Surrogate-model predictions (not simulated directly)

## Ir3Co2Ce2B4 (space group Fmmm)
ML-r²SCAN results
ρλ: 28 ×10⁻¹⁶ Ω m²

## AgNi9V2 (space group P4/mmm)
ML-r²SCAN results
ρλ: 25 ×10⁻¹⁶ Ω m²

## AuPdCaGe2 (space group P4mm)
ML-r²SCAN results
ρλ: 13 ×10⁻¹⁶ Ω m²

## CoGa10InLa3Sr (space group P1)
ML-r²SCAN results
ρλ: 31 ×10⁻¹⁶ Ω m²

## Y6Ge3TeSe2 (space group C2/m)
ML-r²SCAN+rVV10 results
ρλ: 78 ×10⁻¹⁶ Ω m²

## Sr2Pd3CuAl4 (space group P-4m2)
ML-r²SCAN results
ρλ: 13 ×10⁻¹⁶ Ω m²

## AgSnSr2 (space group Amm2)
ML-r²SCAN results
ρλ: 31 ×10⁻¹⁶ Ω m²

## NiBiAu2Ba (space group P4/nmm)
ML-r²SCAN+rVV10 results
ρλ: 20 ×10⁻¹⁶ Ω m²

## Au7Ga5 (space group C2/m)
ML-r²SCAN results
ρλ: 15 ×10⁻¹⁶ Ω m²

## Ni2Rh (space group Cmcm)
ML-r²SCAN results
ρλ: 7 ×10⁻¹⁶ Ω m²

## MnCoB (space group Pnma)
ML-r²SCAN results
ρλ: 16 ×10⁻¹⁶ Ω m²

## Pt2Co3Mn (space group C2/m)
ML-r²SCAN results
ρλ: 13 ×10⁻¹⁶ Ω m²